Rough figures, taken from calculations and perturbed at random.

The approximate r2SCAN meta-GGA value of the migration barrier for 3D diffusion for $\mathrm{V_{Cd}}$-mediated $\mathrm{Ni_{Cd}}$ diffusion in CdTe (-2 charge state, unpaired electrons: 2) is about 1.17 eV.
Estimated migration barrier for 3D diffusion for $\mathrm{V_{O}}$-mediated $\mathrm{S_{O}}$ diffusion in bixbyite Y$_{2}$O$_{3}$ (Ia-3, #206, neutral) (remark: At the highest saddle the closed shell isn't the lowest electronic state) (approximate r2SCAN meta-GGA): about 2.22 eV.
As for $\mathrm{V_{Hf}}$-mediated $\mathrm{Si_{Hf}}$ diffusion in polar orthorhombic HfO$_{2}$ (Pca2$_{1}$, #29, -4 charge state), the migration energy (E$_{m}$) parallel to [1 0 0] with approximate HSE06 hybrid DFT comes out at about 3.54 eV.
Within approximate r2SCAN meta-GGA, the migration energy (E$_{m}$) parallel to [0 1 0] for interstitial sodium diffusion in θ-Al$_{2}$O$_{3}$ (C2/m, #12, +1 charge state) comes to about 0.13 eV.
Result for interstitial nitrogen diffusion in monoclinic ZrO$_{2}$ (P2$_{1}$/c, #14, -3 charge state) (remark: The r2SCAN search in 96 sites also met a path whose top is at only about 1.2 eV), approximate HSE06 hybrid DFT level, migration barrier in the (1 0 0) plane: 2.34 eV.
Modelling interstitial lithium diffusion in monoclinic HfO$_{2}$ (P2$_{1}$/c, #14, +1 charge state) with approximate r2SCAN meta-GGA, one finds that the migration barrier in the (1 0 0) plane is 0.9 eV.
The approximate HSE06 hybrid DFT prediction for the migration energy (E$_{m}$) parallel to [0 0 1] of interstitial lithium diffusion in α-quartz SiO$_{2}$ (P3$_{2}$21, #154, +1 charge state) is 0.20 eV.
If you need the migration energy (E$_{m}$) parallel to [1 1 -1] for interstitial germanium diffusion in garnet Al$_{5}$Y$_{3}$O$_{12}$ (Ia-3d, #230, +2 charge state), approximate HSE06 hybrid DFT gives 1.21 eV.
We consider $\mathrm{V_{Ga}}$-mediated $\mathrm{Ti_{Ga}}$ diffusion in GaP (-2 charge state), for which the approximate HSE06 hybrid DFT migration barrier for 3D diffusion is 2.44 eV.
In approximate HSE06 hybrid DFT, the migration barrier for 3D diffusion associated with $\mathrm{V_{O}}$-mediated $\mathrm{F_{O}}$ diffusion in bixbyite In$_{2}$O$_{3}$ (Ia-3, #206, +1 charge state) (remark: r2SCAN's barrier changed by -0.48 eV from the smaller supercell to the larger, so it may not be converged in the cell's size; The final single points moved r2SCAN's barrier by +0.17 eV, so it depends on the k-points, or on which electronic state a run finds; At the lowest form or the saddle a carrier is only weakly bound, and spreads over much of the supercell) is about 1.4 eV.
Question: For Ti migration by the interstitial mechanism in HfO2 (P21/c, monoclinic, charge +4), what is the migration energy (E$_{m}$) parallel to [1 0 1] in approximate r2SCAN meta-GGA? Answer: 2.64 eV.
In the approximate r2SCAN meta-GGA description of $\mathrm{V_{Si}}$-mediated $\mathrm{Te_{Si}}$ diffusion in 3C-SiC (F-43m, #216, +1 charge state, unpaired electrons: 1), the migration barrier for 3D diffusion is 5.36 eV.
Checked the approximate r2SCAN meta-GGA migration barrier in the (0 0 1) plane for interstitial lanthanum diffusion in ordered zincblende In$_{0.5}$Ga$_{0.5}$As (P-4m2, #115, +3 charge state) and got about 0.62 eV.
Approximate r2SCAN meta-GGA puts the migration barrier in the (0 0 1) plane for interstitial copper diffusion in wurtzite BeO (P6$_{3}$mc, #186, neutral, unpaired electrons: 1) at 0.54 eV.
Next is $\mathrm{V_{Si}}$-mediated $\mathrm{Sn_{Si}}$ diffusion in 3C-SiC (F-43m, #216, +1 charge state, unpaired electrons: 1), where approximate HSE06 hybrid DFT puts the migration barrier for 3D diffusion at about 7.8 eV.
We consider S migration by the vacancy mechanism in BeO (P63mc, wurtzite, on O's site, paired with a vacancy of O, charge 0) (remark: At the highest saddle the closed shell isn't the lowest electronic state), for which the approximate r2SCAN meta-GGA migration barrier in the (0 0 1) plane is 5.03 eV.
Density functional theory with approximate r2SCAN meta-GGA puts the migration barrier in the (0 0 1) plane for interstitial sodium diffusion in rhombohedral YOF (R-3m, #166, +1 charge state) at about 3.3 eV.
